CuGeSiP$_{3}$ (Cm, no. 8) by ML-DFT (r2SCAN) -> Im ε$_{inter}$ at ħω = 1.25 eV 1.65
BaRh4As2 (P42/mnm) by ML-DFT (r2SCAN) -> Im ε$_{inter}$ at ħω = 1.25 eV 35.9
NiPdB (Cmcm, no. 63) by ML-DFT (r2SCAN) -> Im ε$_{inter}$ at ħω = 1.25 eV 23.0
Ca$_{4}$Ag$_{2}$BiSb$_{6}$P$_{7}$ (P$\bar{4}$m2, no. 115) by ML-r2SCAN+rVV10 -> Im ε$_{inter}$ at ħω = 1.25 eV 16.5
SrRhGa6 (P4/mmm) by ML-DFT (r2SCAN) -> Im ε$_{inter}$ at ħω = 1.25 eV 27.3
Al4Ru2OGa (R-3m) by ML-DFT (r2SCAN) -> Im ε$_{inter}$ at ħω = 1.25 eV 19.0
Hf$_{4}$Zr$_{4}$GaAg$_{3}$ (P6mm, no. 183) by ML-DFT (r2SCAN) -> Im ε$_{inter}$ at ħω = 1.25 eV 35.3
CaY2Al9Ni2Ru4 (Cmmm) by ML-DFT (r2SCAN) -> Im ε$_{inter}$ at ħω = 1.25 eV 26.2
Ba$_{2}$GaIr (P2$_{1}$/m, no. 11) by ML-DFT (r2SCAN) -> Im ε$_{inter}$ at ħω = 1.25 eV 16.4
Ni2CuAs (I4/mmm) by ML-DFT (r2SCAN) -> Im ε$_{inter}$ at ħω = 1.25 eV 14.9
YNiIrGe2 (I-4m2) by ML-DFT (r2SCAN) -> Im ε$_{inter}$ at ħω = 1.25 eV 25.1
PdAgGa (P6$_{3}$/mmc, no. 194) by ML-DFT (r2SCAN) -> Im ε$_{inter}$ at ħω = 1.25 eV 13.1
Ca$_{2}$Mg$_{3}$Fe$_{4}$ (Cmce, no. 64) by ML-DFT (r2SCAN) -> Im ε$_{inter}$ at ħω = 1.25 eV 26.8
Sr$_{12}$Be$_{6}$Zn$_{5}$InGa$_{7}$ (P6$_{3}$/mmc, no. 194) by ML-DFT (r2SCAN) -> Im ε$_{inter}$ at ħω = 1.25 eV 27.9
Nb6GaTc2 (I4/mmm, #139) by ML-DFT (r2SCAN) -> Im ε$_{inter}$ at ħω = 1.25 eV 46.0
Sc$_{9}$Ga$_{4}$Co$_{9}$Ir$_{4}$Ru$_{3}$ (P1, no. 1) by ML-DFT (r2SCAN) -> Im ε$_{inter}$ at ħω = 1.25 eV 35.3